Learned estimates of DFT results for known or invented materials (not simulated directly)

With ML-r2SCAN meta-GGA, we obtain for Al₁₅Ge₄Sc (R-3m) an electron-phonon resistivity at 300 K of 9.8 micro-ohm cm.
With an ML model of a dielectric-dependent hybrid + SOC, we obtain for PbSnO3/SrTiO3 on Sr0.5Ca0.5SnO3(001) (remark: this method failed a lab check) a CBO (second layer relative to the first layer) of -0.01 eV.
With ML-r2SCAN+rVV10, we obtain for TaN(11-20) [P-62m]/CaAgAs(10-10) [P-62m] (remark: this method failed a lab check) a work of separation per unit area of 1.59 J/m².
Calculations on Ba₅OSe₄ (Immm) with ML-r2SCAN+rVV10 (remark: without LO-TO splitting) yield a highest-frequency Γ mode without LO–TO splitting of 250 cm-1.
With ML-HSE06 + SOC, we obtain for the In₀.₁₂₅Al₀.₈₇₅As₀.₀₆₂₅P₀.₉₃₇₅–GaSb heterointerface on a (001) GaP substrate (remark: this method failed a lab check) a VBO (first layer relative to the second layer) of -2.13 eV.
With ML-r2SCAN meta-GGA, we obtain for Ag₂La₅Si₂(1 1 0) (Cmce) a work function Φ of 2.78 eV.
With ML-r2SCAN meta-GGA, we obtain for Ga₂O₅Zr (P2₁/c) a m_h* of 4.6 m_0.
Calculations on a HfSi contact to Ga₂AsP(110) with ML-r2SCAN meta-GGA yield an interface energy E_int of 0.87 J/m².
Calculations on tribarium tungstate (P2₁/c) with ML-r2SCAN meta-GGA yield a high-frequency dielectric constant ε_∞ (r2SCAN) of 4.20.
With ML-r2SCAN meta-GGA, we obtain for O at infinite dilution in palladium an impurity solution energy relative to its pure element of 0.49 eV.
Calculations on GaLiSb₂SeSr₂ (P2/m) with ML-r2SCAN meta-GGA yield a high-frequency dielectric constant ε_∞ (r2SCAN) of 8.9.
Calculations on VIr₃(100) [Pm-3m]/TiP₂S₆(100) [Fdd2] with ML-r2SCAN+rVV10 (remark: this method failed a lab check) yield a work of separation per unit area of 2.88 J/m².